Machine-learning estimates, not calculations

ML-r2SCAN+rVV10 gives a bcc W(110)/Pd2Si(0001) stack a work of separation of 4.1 J/m².
ML-r2SCAN+rVV10 predicts that a BaMg2Sb2(0001)/Mg2Sn(111) stack has a work of separation of 1.3 J/m².
ML-r2SCAN+rVV10 gives a Ba4Sb2O(001)/ZnGa2S4(100) stack a work of separation of 0.6 J/m².
ML-r2SCAN+rVV10 predicts that a Nb2Se(100)/LiTl(110) stack has a work of separation of 1.4 J/m².
ML-r2SCAN+rVV10 gives the RuAl(110)/Sc-ended ScB2(0001) interface (remark: this method has passed no lab check, and failed one on pairs that react) a work of separation of 3.9 J/m².
ML-r2SCAN+rVV10 gives a TiIr3(100)/Sm2O2Se(01-11) stack (remark: this method failed a lab check: work of separation) a work of separation of 2.3 J/m².
ML-r2SCAN+rVV10 predicts that a NbIr3(100)/AlAs(110) stack (remark: this method failed a lab check: work of separation) has a work of separation of 3.4 J/m².
ML-r2SCAN+rVV10 predicts that R-3m B13C2(01-12) on P6/mmm HfB2(11-20) has a work of separation of 4.7 J/m².
ML-r2SCAN+rVV10 predicts that a Pd3Te2(110)/Sn(110) stack has a work of separation of 1.7 J/m².
ML-r2SCAN+rVV10 gives a CoAl(100)/HfIr3(100) stack a work of separation of 6.9 J/m².
ML-r2SCAN+rVV10 predicts that a NiSi3P4(100)/Ba4As2O(001) stack has a work of separation of 1.1 J/m².
ML-r2SCAN+rVV10 predicts that Cmcm CaAg(001) on R-3m HgIn(10-14) has a work of separation of 1.8 J/m².
ML-r2SCAN+rVV10 predicts that TiAl(101) on BaO-ended BaSnO3(001) (cubic perovskite structure) (remark: this method failed a lab check: a work of adhesion's change between two substrates) has a work of separation of 1.2 J/m².
ML-r2SCAN+rVV10 predicts that Fd-3m TiW(110) [bcc (110)] on P213 RhSi(110) has a work of separation of 4.5 J/m².
ML-r2SCAN+rVV10 gives a VTc(111)/B(10-11) stack (remark: this method failed a lab check: work of separation) a work of separation of 4.4 J/m².
ML-r2SCAN+rVV10 gives a hexagonal Co(10-10)/ZrSi2(021) stack a work of separation of 3.6 J/m².
ML-r2SCAN+rVV10 gives a Ni3N(0001)/RbTmO2(10-14) stack (remark: this method failed a lab check: work of separation) a work of separation of 1.3 J/m².
ML-r2SCAN+rVV10 predicts that Pnma MoGe2(100) on Fm-3m ScAs(100) has a work of separation of 1.3 J/m².
ML-r2SCAN+rVV10 gives the Al3Sc(111)/Nb2C(01−12) interface (remark: this method has passed no lab check, and failed one on pairs that react) a work of separation of 2.9 J/m².
ML-r2SCAN+rVV10 gives a Cu2ZnSnS4(100)/TmOI(001) stack a work of separation of 0.1 J/m².
ML-r2SCAN+rVV10 gives a NbB2(11-20)/Ni2B(211) stack a work of separation of 4.4 J/m².
ML-r2SCAN+rVV10 predicts that a CoGa(110)/CuSbS2(001) stack (remark: this method failed a lab check: work of separation) has a work of separation of 1.1 J/m².
ML-r2SCAN+rVV10 gives I4/m Nb4N5(100) on Amm2 La4O4Se3(100) (remark: this method failed a lab check: work of separation) a work of separation of 1.2 J/m².
ML-r2SCAN+rVV10 predicts that a Mg(10-10)/ThTe(110) stack has a work of separation of 1.3 J/m².
ML-r2SCAN+rVV10 predicts that a CuAl2(110)/hexagonal C(0001) stack has a work of separation of 0.4 J/m².
ML-r2SCAN+rVV10 gives I-43m Pd16S7(110) on I-42d CuInTe2(110) (remark: this method failed a lab check: work of separation) a work of separation of 1.5 J/m².
ML-r2SCAN+rVV10 predicts that a ThOS(001)/Sb2S3(101) stack has a work of separation of 0.5 J/m².
ML-r2SCAN+rVV10 gives a PrCd(100)/FeAl3Si2(001) stack a work of separation of 2.8 J/m².
ML-r2SCAN+rVV10 predicts that a trigonal GeO2(10-10)/hexagonal CuAlO2(11-20) stack has a work of separation of 2.3 J/m².
ML-r2SCAN+rVV10 gives Pnnm NiSb2(101) on Fm-3m GeTe(100) (remark: this method failed a lab check: work of separation) a work of separation of 0.7 J/m².
ML-r2SCAN+rVV10 gives Pmn21 Cu2HgSiS4(010) on P63/mmc SrCuAs(0001) a work of separation of 1 J/m².
ML-r2SCAN+rVV10 gives Cmcm MgTi2O5(110) on Pca21 ZrO2(100) a work of separation of 1.6 J/m².